| Compound | Symmetry | Functional | Estimated band-gap energy [eV] |
|---|---|---|---|
| NaY2AlSe2O11 | C2/m, #12 | ML-r2SCAN | 3.3 |